Learned estimates of DFT results for possibly hypothetical materials.

formula	space group	functional	remark	highest-frequency Γ mode without LO–TO splitting [1/cm]
Ta2Ti8ZnBi4O24	#2	ML-r2SCAN+U	without LO-TO splitting	814
Th2Fe3B6	Cmmm	ML-r²SCAN	without LO-TO splitting	840
La2Te3	#71	ML-r²SCAN	without LO-TO splitting	140
ZnNiFe4O8	Pnnm	ML-r²SCAN	without LO-TO splitting	687
CsPrMgTe3	Cmcm	ML-r2SCAN+rVV10	without LO-TO splitting	273
Zn4Se3S	P-43m	ML-r²SCAN	without LO-TO splitting	285
Sc5C3N	Cmcm	ML-r²SCAN	without LO-TO splitting	706
Hg3GeO4	#1	ML-r²SCAN	without LO-TO splitting	801